Compound, Symmetry, Method, Hole effective mass [m_0]
tetragonal Be5SeS4, I-4m2, ML-DFT (r2SCAN), 0.69
monoclinic Cs3Nd(PO4)2, P21/m, ML-DFT (r2SCAN), 13.3